Estimates for ideal, clean interfaces

| formula | method | remark | interfacial work of separation [J/m2] |
|---|---|---|---|
| NaF(110) covered by Pt(111) | surrogate r2SCAN+rVV10 | this method failed a lab check: a work of adhesion's change between two substrates | 0.58 |
| cubic ScS(100)/orthorhombic CaCl₂(010) | surrogate r2SCAN+rVV10 | this method failed a lab check: work of separation | 0.3 |
| cubic Mo₃Ga(110)/orthorhombic CuTe(001) | surrogate r2SCAN+rVV10 | - | 2.04 |
| Fm-3m Au(100) on Fd-3m HfMo2(111) | surrogate r2SCAN+rVV10 | - | 4.24 |
| rhombohedral SrCN₂(011̄2)/rhombohedral KErS₂(101̄4) | surrogate r2SCAN+rVV10 | - | 0.7 |
| Fm-3m YH2(110) on Ima2 Ca2Al2O5(010) | surrogate r2SCAN+rVV10 | this method failed a lab check: work of separation | 1.67 |
| LaOBr(001) covered by Pb(111) | surrogate r2SCAN+rVV10 | this method failed a lab check: a work of adhesion's change between two substrates | 0.29 |
| cubic LaCd(110)/rhombohedral RbSmS₂(101̄4) | surrogate r2SCAN+rVV10 | this method failed a lab check: work of separation | 1.15 |
| orthorhombic ZrSi₂(001)/rhombohedral MgTiO₃(011̄2) | surrogate r2SCAN+rVV10 | this method failed a lab check: work of separation | 1.44 |
| hexagonal ZrTe(101̄1)/monoclinic MgMoO₄(010) | surrogate r2SCAN+rVV10 | this method failed a lab check: work of separation | 0.97 |
| I-42m Cu2CdGeTe4(110) on Ama2 Sr2GeSe4(010) | surrogate r2SCAN+rVV10 | - | 0.62 |
| cubic Li₂Te(111)/rhombohedral RbTbS₂(101̄4) | surrogate r2SCAN+rVV10 | - | 0.53 |
| Fm-3m LaSe(100) on P-3m1 Ag2F(10-10) | surrogate r2SCAN+rVV10 | - | 2.3 |
| cubic AgBr(100)/hexagonal WSe₂(0001) | surrogate r2SCAN+rVV10 | - | 0.36 |
| P4/mmm FePt(001) on Pm-3m HoTl(111) | surrogate r2SCAN+rVV10 | - | 3.57 |
| P63/mmc Zn(10-10) on Fm-3m Au(111) | surrogate r2SCAN+rVV10 | - | 1.98 |
| Sc₂Si₂O₇(110) covered by Cu(001) | surrogate r2SCAN+rVV10 | this method failed a lab check: a work of adhesion's change between two substrates | 0.81 |
| cubic LuPd(110)/cubic NiAl(110) | surrogate r2SCAN+rVV10 | - | 2.86 |
| cubic NiMnSb(100)/cubic Pd₃Sn(111) | surrogate r2SCAN+rVV10 | - | 2.84 |
| Fm-3m ThP(100) on P42/mnm CoF2(101) | surrogate r2SCAN+rVV10 | this method failed a lab check: work of separation | 1.24 |
| trigonal Ta₂C(101̄0)/trigonal Se(101̄0) | surrogate r2SCAN+rVV10 | this method failed a lab check: work of separation | 5.05 |
| cubic Mo(111)/trigonal CaMg₂N₂(0001) | surrogate r2SCAN+rVV10 | this method failed a lab check: work of separation | 2.04 |
| hexagonal WC(112̄0)/cubic CaS(100) | surrogate r2SCAN+rVV10 | this method failed a lab check: work of separation | 1.19 |
| K(110) on V2C(110) (ζ-Fe2N structure) | surrogate r2SCAN+rVV10 | this method has passed no lab check, and failed one on pairs that react | 1.02 |